Compound	Symmetry	Method	Result
triclinic ScH4PoCl3	P-1	ML-r²SCAN+U+rVV10	hole mass 1.5 m0
tetragonal Cr11Ru4	P-4c2	ML-r²SCAN	plasma frequency 1.8 eV